lithium hexafluorotantalate (space group No. 148), O substituting for F (O_F) by ML-HSE06 hybrid DFT (remark: further charges may be stable) => acceptor ionization energy (0/-1) 4.8 eV
RbBaYWO6 (space group No. 216) by ML-r2SCAN meta-GGA => rigidity modulus 85 GPa
(001) ordered AgCd0.5Zn1.5InO4 surface (space group No. 1) by ML-r2SCAN+rVV10 => surface energy σ 1.0 J/m2
silver bismuth sulfide (space group No. 166), Sr substituting for Ag (Sr_Ag) by ML-r2SCAN with HSE06 band edges (remark: further charges may be stable) => donor level (+1/0) above E_v 1.1 eV
amorphous (SiO2)0.732(MgO)0.237(Y2O3)0.031 by an ML model of a learned potential => ρ 2.5 g/cc
S solute in hcp Co at 550 K by ML-r2SCAN meta-GGA => grain boundary segregation free energy -1.0 eV
yttrium oxyfluoride (space group No. 14), F-site vacancy (V_F) by ML-HSE06 hybrid DFT (remark: further charges may be stable) => donor level (+1/0) above E_v 4.4 eV
Sr2ScTi2Te7 (space group No. 139) by ML-r2SCAN+U => unscreened plasma frequency 1.8 eV
ZrSnF6 (space group No. 13), C interstitial (C_i), in the growth that favours it most by ML-r2SCAN+rVV10 with HSE06 band edges (remark: further charges may be stable) => formation energy (E_F = E_g/2) 4.1 eV
amorphous Y65Mg24Zr11 oxide by ML-r2SCAN meta-GGA (remark: a learned potential made the glass) => low-frequency dielectric constant 18
Cs2TeSe4 (space group No. 12) by ML-GW (G0W0@r2SCAN) => estimated E_gap 2.1 eV
amorphous Ge23Sb9Te68 (at.%) by ML-r2SCAN meta-GGA (remark: a learned potential made the glass) => low-frequency dielectric constant 33
Sb(0001) on a Hf-terminated orthorhombic perovskite-structured SrHfO3(101) substrate by ML-r2SCAN+rVV10 with HSE06 band edges => φ_Bn 3.4 eV
VC2 (space group No. 12), neutral C-site vacancy (v_C), C-rich by ML-r2SCAN+rVV10 => E_form 0.2 eV
CeTm3S6 (space group No. 11) by ML-HSE06 hybrid DFT => high-frequency dielectric constant ε_∞ 5.8
Co4TeO8 (space group C2/m), (42-3) surface by ML-r2SCAN meta-GGA => surface energy σ 0.8 J/m2
amorphous (ZrO2)0.495(SiO2)0.407(Y2O3)0.099 by ML-r2SCAN+rVV10 (remark: a learned potential made the glass) => formation energy per atom -3.4 eV atom⁻¹
(11-21) ordered Hf0.5Zr0.5Sb0.5As0.5 surface (space group No. 186) by ML-r2SCAN+rVV10 => work function φ 4.0 eV
SrCaU2O8 (space group P21/m), (001) surface by ML-r2SCAN meta-GGA => surface energy σ 0.7 J/m2
Fm-3m PrN(100) on Cmcm Sr2Ta2O7(010) by ML-r2SCAN+rVV10 with HSE06 band edges (remark: 4f levels left out) => valence-band edge of PrN above that of Sr2Ta2O7 3.7 eV
cadmium selenide (space group No. 186), H interstitial (H_i) by an ML model of the study of a defect (r2SCAN, against HSE06's band edges) (remark: further charges may be stable) => formation energy of the defect with the Fermi level at mid-gap, under growth conditions that favour it 1.4 eV
(221) RaSbO3 surface (space group No. 221) by ML-r2SCAN+rVV10 => work function φ 3.5 eV
ordered Ba0.5Sr0.5Fe2Mo4O16 (space group No. 14) by ML-r2SCAN+U => bulk elastic modulus 39 GPa
Ca8ZnIn2 (space group No. 71) by ML-r2SCAN meta-GGA => bulk elastic modulus 27 GPa